{"formula": "amorphous magnesium hafnium oxynitride (Hf/(Mg+Hf) = 0.47, N/(N+O) = 0.47)", "xc": "ML-r2SCAN+rVV10", "remark": "a learned potential made the glass", "average cation coordination number": 5.00}
{"formula": "a-Al0.76Mg0.2Lu0.04O1.4", "xc": "ML-r2SCAN+rVV10", "remark": "a learned potential made the glass", "average cation coordination number": 4.62}
{"formula": "Te0.62Bi0.28B0.06Ta0.04Ox glass", "xc": "ML-r2SCAN+rVV10", "remark": "a learned potential made the glass", "average cation coordination number": 4.56}
{"formula": "a-B0.62Si0.14Ge0.13Y0.11O1.64", "xc": "ML-r2SCAN+rVV10", "remark": "a learned potential made the glass", "average cation coordination number": 3.75}
{"formula": "a-Ga0.51Si0.16Ge0.17W0.16O1.9", "xc": "ML-r2SCAN+rVV10", "remark": "a learned potential made the glass", "average cation coordination number": 4.41}
{"formula": "a-Si0.59Ti0.41O2", "xc": "ML-r2SCAN+rVV10", "remark": "a learned potential made the glass", "average cation coordination number": 4.32}
{"formula": "amorphous aluminum silicon titanium oxynitride (Si/(Al+Si+Ti) = 0.34, Ti/(Al+Si+Ti) = 0.18, N/(N+O) = 0.41)", "xc": "ML-r2SCAN+rVV10", "remark": "a learned potential made the glass", "average cation coordination number": 4.37}
{"formula": "amorphous Si73Pd27 oxide", "xc": "ML-r2SCAN+rVV10", "remark": "a learned potential made the glass", "average cation coordination number": 4.14}
{"formula": "a-Si0.97Ca0.03O1.97", "xc": "ML-r2SCAN+rVV10", "remark": "a learned potential made the glass", "average cation coordination number": 4.04}
{"formula": "a-Si0.79Sr0.14B0.07O1.82", "xc": "ML-r2SCAN+rVV10", "remark": "a learned potential made the glass", "average cation coordination number": 4.27}
{"formula": "amorphous Co48Te28Zr20Y4 oxide", "xc": "ML-r2SCAN+rVV10", "remark": "a learned potential made the glass", "average cation coordination number": 4.97}
{"formula": "amorphous Y72Al19Si9 oxide", "xc": "ML-r2SCAN+rVV10", "remark": "a learned potential made the glass", "average cation coordination number": 5.76}
{"formula": "a-Lu0.8Ti0.2O1.6", "xc": "ML-r2SCAN+rVV10", "remark": "a learned potential made the glass", "average cation coordination number": 6.00}
{"formula": "amorphous Sb84Zr16 oxide", "xc": "ML-r2SCAN+rVV10", "remark": "a learned potential made the glass", "average cation coordination number": 5.32}
{"formula": "a-Y0.52Hf0.28Si0.2O1.74", "xc": "ML-r2SCAN+rVV10", "remark": "a learned potential made the glass", "average cation coordination number": 5.96}
{"formula": "a-Al0.52Si0.38Ti0.1O1.74", "xc": "ML-r2SCAN+rVV10", "remark": "a learned potential made the glass", "average cation coordination number": 4.35}
{"formula": "amorphous Hf79Sr21 oxynitride with 41% N", "xc": "ML-r2SCAN+rVV10", "remark": "a learned potential made the glass", "average cation coordination number": 5.86}
{"formula": "a-Si0.35Zr0.34Hf0.31O2", "xc": "ML-r2SCAN+rVV10", "remark": "a learned potential made the glass", "average cation coordination number": 5.44}
{"formula": "a-In0.64Sn0.25Ga0.11Ox", "xc": "ML-r2SCAN+rVV10", "remark": "a learned potential made the glass", "average cation coordination number": 5.61}
{"formula": "a-Nb0.89W0.11O2.56", "xc": "ML-r2SCAN+rVV10", "remark": "a learned potential made the glass", "average cation coordination number": 5.47}
{"formula": "a-Si0.6Mg0.3Al0.1O1.65", "xc": "ML-r2SCAN+rVV10", "remark": "a learned potential made the glass", "average cation coordination number": 4.25}
{"formula": "a-Pb0.44Si0.37La0.19O1.47", "xc": "ML-r2SCAN+rVV10", "remark": "a learned potential made the glass", "average cation coordination number": 4.88}
{"formula": "a-B0.57Al0.43O1.5", "xc": "ML-r2SCAN+rVV10", "remark": "a learned potential made the glass", "average cation coordination number": 3.69}
{"formula": "amorphous Fe69W16La15 oxide", "xc": "ML-r2SCAN+rVV10", "remark": "a learned potential made the glass", "average cation coordination number": 5.43}
{"formula": "a-Si0.51Zr0.28Y0.21O1.89", "xc": "ML-r2SCAN+rVV10", "remark": "a learned potential made the glass", "average cation coordination number": 5.14}
{"formula": "Sn0.66Ga0.25Mg0.09Ox glass", "xc": "ML-r2SCAN+rVV10", "remark": "a learned potential made the glass", "average cation coordination number": 5.54}
{"formula": "amorphous In40Zn38Sn22 oxide", "xc": "ML-r2SCAN+rVV10", "remark": "a learned potential made the glass", "average cation coordination number": 5.19}
{"formula": "amorphous hafnium silicon strontium oxynitride (Si/(Hf+Si+Sr) = 0.18, Sr/(Hf+Si+Sr) = 0.16, N/(N+O) = 0.5)", "xc": "ML-r2SCAN+rVV10", "remark": "a learned potential made the glass", "average cation coordination number": 5.57}
{"formula": "amorphous Ti65Al35 oxynitride with 14% N", "xc": "ML-r2SCAN+rVV10", "remark": "a learned potential made the glass", "average cation coordination number": 5.17}
{"formula": "amorphous silicon yttrium oxynitride (Y/(Si+Y) = 0.45, N/(N+O) = 0.34)", "xc": "ML-r2SCAN+rVV10", "remark": "a learned potential made the glass", "average cation coordination number": 5.10}
{"formula": "amorphous silicon boron zirconium oxynitride (B/(Si+B+Zr) = 0.24, Zr/(Si+B+Zr) = 0.17, N/(N+O) = 0.73)", "xc": "ML-r2SCAN+rVV10", "remark": "a learned potential made the glass", "average cation coordination number": 4.07}
{"formula": "amorphous silicon aluminum calcium oxynitride (Al/(Si+Al+Ca) = 0.2, Ca/(Si+Al+Ca) = 0.12, N/(N+O) = 0.36)", "xc": "ML-r2SCAN+rVV10", "remark": "a learned potential made the glass", "average cation coordination number": 4.31}